Surrogate-model predictions

monoclinic Ga2O3, single F interstitial paired with La substituting for Ga at nearest-neighbour distance by ML-HSE06 (remark: shallow levels aren't counted) -> +1/0 level, VBM-referenced 0.73 eV
wurtzite ZnO, nearest-neighbour pair of a single Ba atom replacing Zn and a single Na atom replacing Zn by ML-HSE06 (remark: shallow levels aren't counted) -> E(0/-1) − E_VBM 0.27 eV
wurtzite GaN, Ba replacing a Ga atom paired with a F interstitial by estimated HSE06 (remark: shallow levels aren't counted) -> +2/+1 level, VBM-referenced 0.24 eV
tetragonal GeO2, extra, interstitial H atom beside C in place of one O atom by surrogate HSE06 (remark: shallow levels aren't counted) -> E(+1/0) − E_VBM 1.64 eV
rhombohedral LaAlO3 [R-3c], one Ta atom in place of a host Al atom next to substitutional N on the O site by ML-HSE06 (remark: shallow levels aren't counted) -> E(+5/+3) − E_VBM 0.87 eV
bulk 2H-WSe2, Li substituting for W and substitutional In on the W site side by side by ML-HSE06 (remark: shallow levels aren't counted) -> thermodynamic -1/-2 level above the valence band 0.82 eV
InGaZnO4 [P2/m], Sc on In's site next to Si on O's site, an ordered alloy by surrogate HSE06 (remark: shallow levels aren't counted) -> ε(+4/+2) above the valence band maximum 1.48 eV
anatase TiO2, Ga on Ti's site next to Ta on Ti's site by surrogate HSE06 (remark: shallow levels aren't counted) -> thermodynamic charge transition level (+2/+1) from the valence band 0.56 eV
ZB GaAs, P atom occupying a Ga site paired with Zn on the Ga site by surrogate HSE06 (remark: shallow levels aren't counted) -> +1/0 level relative to the VBM 1.12 eV
polar orthorhombic HfO2, complex of Ta at a Hf site and a Ti_Hf substitution by ML-estimated HSE06 (remark: shallow levels aren't counted) -> E(+2/+1) − E_VBM 0.38 eV
4H-SiC [P63mc], complex of Ti on the C sublattice and a single Be atom replacing Si at nearest-neighbour separation by ML-estimated HSE06 (remark: shallow levels aren't counted) -> ε(-1/-2) referenced to the valence band edge 2.38 eV
alpha-quartz SiO2 [P3221], complex of magnesium at a silicon site and interstitial iron by ML-estimated HSE06 (remark: shallow levels aren't counted) -> position of the 0/-1 level above the VBM 3.12 eV
fluorite CeO2, first-neighbour pair formed by Ge at a site normally held by Ce and Cd at a site normally held by Ce by surrogate HSE06 (remark: shallow levels aren't counted) -> position of the +2/+1 level above the VBM 0.43 eV
bulk 2H-MoS2, complex of Ge substituting for Mo and Ti replacing a Mo atom by ML-HSE06 (remark: shallow levels aren't counted) -> transition level for 0/-1 relative to the VBM 0.06 eV
rock-salt MgO, 1NN complex of substitutional Nb on the Mg site with F at an interstitial site by surrogate HSE06 (remark: shallow levels aren't counted) -> +2/+1 ionization level above the VBM 2.91 eV
cubic Sc2O3 [Ia-3], boron on the scandium site beside aluminum on the scandium site by ML-predicted HSE06 (remark: shallow levels aren't counted) -> +1/0 ionization level above the VBM 0.86 eV
β-Si3N4 [P63/m], Ag_Si-C_N complex by surrogate HSE06 (remark: shallow levels aren't counted) -> ε(0/-1) above the valence band maximum 1.86 eV
c-In2O3, nearest-neighbour configuration of Zr substituting for In and the Ca_In substitutional defect by ML-estimated HSE06 (remark: shallow levels aren't counted) -> +1/0 level relative to the VBM 0.32 eV
zinc-blende AlAs, V_Al-O_i pair by ML-estimated HSE06 (remark: shallow levels aren't counted) -> thermodynamic -2/-3 level above the valence band 1.68 eV
zircon, ZrSiO4, Cl_O-Mn_i complex by ML-predicted HSE06 (remark: shallow levels aren't counted) -> location of ε(+4/+3) above the valence band edge 1.4 eV
cubic Y2O3 [Ia-3], nearest-neighbor pair of a N interstitial and substitutional S on the O sublattice by surrogate HSE06 (remark: shallow levels aren't counted) -> location of ε(+5/+4) above the valence band edge 0.62 eV
sapphire (Al2O3), nearest-neighbor pair of a zirconium atom occupying an aluminum site and silver in place of one aluminum atom by ML-predicted HSE06 (remark: shallow levels aren't counted) -> E(+1/0) − E_VBM 0.91 eV
2H-AlN, V_N vacancy paired with a K_i interstitial by ML-estimated HSE06 (remark: shallow levels aren't counted) -> +2/+1 level relative to the VBM 3.21 eV
rutile SnO2 [P42/mnm], N on O's site next to interstitial vanadium (V, which isn't a vacancy) by estimated DFT-HSE06 (remark: shallow levels aren't counted) -> ε(3+/2+) − E_v 0.62 eV